## NaMgH₃ (R3̄m)
ML-r2SCAN meta-GGA results
zero-point energy: 119 meV/atom

## CdMoTe2 (Cm)
ML-r2SCAN+rVV10 results
ε_2 at 5 eV excluding the intraband (Drude) term: 11

## LaTh3Cu3Sb6O27 (P1)
ML-r2SCAN shifted to the HSE06 gap results
V_d: 9

## ZrNi₅Si₂ (Immm)
ML-r2SCAN meta-GGA results
remark: probably metallic, and in good metals electrons carry most of the heat
minimal lattice thermal conductivity (k_min): 1.4 W m⁻¹ K⁻¹

## MnPtGa2 (P4/mmm)
ML-r2SCAN meta-GGA results
stiffness matrix element C66: 44 GPa

## GaLiMnCl₆ (P312)
ML-r2SCAN+U+rVV10 shifted to the HSE06 gap results
refractive index n (λ = 589 nm): 1.9

## C₃H₄N₄Na₂O₇ (C2/c)
ML-r2SCAN meta-GGA results
largest phonon band gap: 1428 cm⁻¹

## SrIn₈TeS₅ (P4/mcc)
ML-r2SCAN+rVV10 results
cohesive energy including spin-orbit coupling: 3.3 eV/atom

## Ca₂Au₇Sb (P4̄m2)
ML-r2SCAN meta-GGA results
ε_2 at 1.25 eV excluding the intraband (Drude) term: 26

## NaScMo₂O₈ (P1̄)
ML-GW (G0W0@r2SCAN) results
estimated min. direct gap: 5.8 eV

## Sc4GaAgIn2 (R-3m)
ML-r2SCAN meta-GGA results
−Re(ε)/Im(ε) at a wavelength of 633 nm: 0.0

## ZrW₂O₈ (C2/m)
ML-r2SCAN+rVV10 results
energy distance from the lowest conduction band to the next: 0.2 eV

## MgCaCo2Si4 (Pm)
ML-r2SCAN meta-GGA results
density of states at the Fermi energy: 0.33 per eV per atom

## Al₁₄ZnIn (P4/mmm)
ML-r2SCAN meta-GGA results
ε_2 at 0.75 eV excluding the intraband (Drude) term: 85

## TiCo₃Ge₉Mo₄As₃ (R3m)
ML-r2SCAN meta-GGA results
lightness (L*): 77

## YAg₃S₃ (R3̄)
ML-r2SCAN+rVV10 results
F_vib including zero-point energy at 600 K: -209 meV/atom